Values estimated by a neural network for real and hypothetical materials (not simulated directly):

Sc3Fe2(CN)2N in I4/mmm by ML-DFT (r2SCAN) → second-order elastic constant C44 112.5 GPa
K2MgPt2O6 in C2/m by ML-DFT (r2SCAN) → second-order elastic constant C44 30.6 GPa
C10H24Sr2Se14 in P-1 by ML-r2SCAN+rVV10 → second-order elastic constant C44 7.6 GPa
PrOsPO in P4/nmm by ML-DFT (r2SCAN) → second-order elastic constant C44 44.1 GPa
Y5Rh4Al in P4/mmm by ML-DFT (r2SCAN) → second-order elastic constant C44 38.7 GPa
Au2SnSb in I4/mmm by ML-DFT (r2SCAN) → second-order elastic constant C44 10.5 GPa
Na3Sc2InSe6 in C2/m by ML-r2SCAN+rVV10 → second-order elastic constant C44 25.7 GPa
Ca2PdPt in Fm-3m by ML-DFT (r2SCAN) → second-order elastic constant C44 32.3 GPa
SrScFe2Ga2 in P-3m1 by ML-DFT (r2SCAN) → second-order elastic constant C44 30.5 GPa
HfTa2Zn in Cmcm by ML-DFT (r2SCAN) → second-order elastic constant C44 63.7 GPa
Er6RuPd2 in P-62m by ML-DFT (r2SCAN) → second-order elastic constant C44 25.1 GPa
Au4Al2Sn in I-4m2 by ML-DFT (r2SCAN) → second-order elastic constant C44 23.4 GPa
FePtSi2 in P21/m by ML-DFT (r2SCAN) → second-order elastic constant C44 114.3 GPa
Cr3FeBi8 in P63/mmc by ML-DFT (r2SCAN) → second-order elastic constant C44 17.6 GPa
CaB2Ge in P4/mmm by ML-DFT (r2SCAN) → second-order elastic constant C44 50.3 GPa
Hf2MgBeN4 in Cmcm by ML-DFT (r2SCAN) → second-order elastic constant C44 103.0 GPa